All values below are estimates from a machine-learned model of what the named method would give, not calculations or measurements. Some random noise has been added.

Q: What is the ML-estimated HSE06 binding energy (drop in energy from two distant neutral defects to one neutral pair) for a single Mn atom replacing Si as a nearest neighbour of a single C interstitial in SiGe, ordered as zinc blende (the real alloy is random)? A: 2.17 eV.
With ML-estimated HSE06, the complex binding energy (sum of the two neutral formation energies minus that of the neutral pair) for a pair of adjacent defects in zinc-blende CdTe comprising an interstitial W atom and In at a site normally held by Cd is about 1.03 eV.
Checked the ML-estimated r2SCAN best-site segregation energy (interface minus semiconductor interior) for a single Sb atom replacing Si at the Si(111) face beneath a layer of TaCr2 (remark: an idealized interface) and got -0.7 eV.
For the relaxed work of separation of the Pd(111)/HfO2(101) (tetragonal zirconia structure) boundary decorated with 2.2 atoms/nm² of B (remark: this method failed a lab check: a work of adhesion's change between two substrates), ML-estimated r2SCAN+rVV10 yields 1.8 J/m².
With ML-estimated r2SCAN, the segregation energy (best interface site versus semiconductor bulk, negative values favour pile-up) for Au at an interstitial site at the Si(110) face beneath a layer of BaGe6 (remark: an idealized interface) is about -3.2 eV.
Question: For SiGe (F-43m) containing one Se atom in place of a host Si atom and Ba occupying one Ge site as nearest neighbours, what is the binding energy (drop in energy from two distant neutral defects to one neutral pair) in ML-estimated HSE06? Answer: 2.6 eV.
Method: ML-estimated HSE06; property: pairing energy (isolated neutral defects minus neutral pair, positive if bound); structure: one F atom in place of a host Ge atom as a nearest neighbour of a single Li interstitial in germanium; value: about 1.9 eV.
The entry for a substitutional In atom at the junction of VPt2 (relaxed from COD 1538092) and Si(110) (remark: an idealized interface) records the ML-estimated r2SCAN interface segregation energy (referenced to the dopant inside the semiconductor, negative if the best interface site attracts it) as -1.6 eV.
Modelling one vanadium atom in an interstitial position at the Ir2Si (Co2Si type)/Si(110) interface (remark: an idealized interface) with ML-estimated r2SCAN, one finds that the interface segregation energy is -2.15 eV.
Our ML-estimated HSE06 estimate of the complex binding energy (sum of the two neutral formation energies minus that of the neutral pair) for the first-neighbour pair formed by a single Zn interstitial and Sc at an interstitial site in zinc-blende BAs is about 0.84 eV.
For the overall cluster binding energy (all species neutral, positive when more stable than the fully separated parts) of a complex of one vacancy and one Mg and two Sn on adjoining lattice sites in Ge, ML-estimated HSE06 yields 2.8 eV.
At the ML-estimated r2SCAN level, the best-site segregation energy (interface minus semiconductor interior) for the Sc_i defect at the junction of Mo3Si and Si(111) (remark: an idealized interface) is about -1.7 eV.
Modelling a pair of adjacent defects in bulk 2H-MoS2 comprising substitutional As on the S site and Sc at a site normally held by Mo with ML-estimated HSE06, one finds that the neutral-state binding energy is 0.11 eV.
